Task: estimate the ML-r2SCAN result for ZnAl4O7 (C2/c, No. 15) (for T = 300 K).
Answer: heat-carrier mean free path (median) 15.5 nm

Task: estimate the ML-r2SCAN result for CsYbS2 (R-3m, No. 166) (for T = 300 K).
Answer: heat-carrier mean free path (median) 28.0 nm

Q: What does ML-r2SCAN give for SrGeIrO6 (P-31c, No. 163) (for T = 300 K)?
A: The heat-carrier mean free path (median) is 30.6 nm.

Task: estimate the ML-r2SCAN result for Mg3InAlO6 (R3m, No. 160) (for T = 300 K).
Answer: heat-carrier mean free path (median) 63 nm

Task: estimate the ML-r2SCAN result for BaMoON2 (C2221, No. 20) (for T = 300 K).
Answer: heat-carrier mean free path (median) 15.0 nm

Q: What does ML-r2SCAN+rVV10 give for Ag8BiGa7Se8S8 (P21, No. 4) (for T = 300 K)?
A: The heat-carrier mean free path (median) is 6.9 nm.

Q: What does ML-r2SCAN+rVV10 give for MnGa2Te3S (P1, No. 1) (for T = 300 K)?
A: The heat-carrier mean free path (median) is 83 nm.

Q: What does ML-r2SCAN give for La2Rb2SeS3 (Cm, No. 8) (for T = 300 K)?
A: The heat-carrier mean free path (median) is 24.7 nm.